# Properties predicted by machine learning for materials that may not exist (not simulated directly)

When F on Se's site in Cu2CdSiTe2Se2 [Fmm2] is calculated with ML-HSE (remark: further charges may be stable), the transition level above valence band (+1/0) is 1.20 eV.
We ran ML-DD-RSH-CAM on a S dopant on a N site (SN) in rhombohedral B₄N [R3̄m] (remark: further charges may be stable) and found that its transition level above valence band (+1/0) is 2.53 eV.